| Compound | Space group | Method | Poisson coefficient |
|---|---|---|---|
| Sb4Te5S | Cm | ML-r2SCAN+rVV10 | 0.236 |
| Ti3Cd2O8 | C2/m | ML-r²SCAN | 0.366 |
| YRh6Ge3Cu | P-6m2 | ML-r²SCAN | 0.331 |
| SrMn2SbMoRu2 | I-4m2 | ML-r²SCAN | 0.303 |